A fitted model's guesses for materials that may not exist (not simulated directly):

With ML-r2SCAN+rVV10 with HSE06 band edges, we obtain for Cd(0001) on top of CeO2(111) a Schottky barrier Φn of 0.8 eV.
With ML-DFT (r2SCAN), we obtain for the crystalline TaIrN2/amorphous Al2O3 interface, with 4.5 interfacial O atoms per nm² (remark: a learned potential made the glass; this method failed a lab check) an effective metal work function of 5.1 eV.